Formula; Space group; Functional; Real part ε1 of the complex permittivity for 633 nm light
Ba2PdSn; R3m; ML-r²SCAN; -4
RhNi2Ge; Fmmm; ML-r²SCAN; -4
Ti6V6Co2MoRh; C2/m; ML-r²SCAN; -2
In2PdZr; I-42m; ML-r²SCAN; 3
Tc2Be17; Pmm2; ML-r²SCAN; 4
PbPt5P; P4/mmm; ML-r²SCAN; 4
Ru3Ir15Ga3Al3Sc20; Cmcm; ML-r²SCAN; -4
NiCu2PO3; P-43m; ML-r²SCAN; 3
Ti10Ni2Y; Cmcm; ML-r²SCAN; -2
BaBi2Sb2Au4; Cmmm; ML-r²SCAN+rVV10; -1
Sc6InFe6Ir; P4/mmm; ML-r²SCAN; -1
Sc2TeO; P-4m2; ML-r²SCAN; 3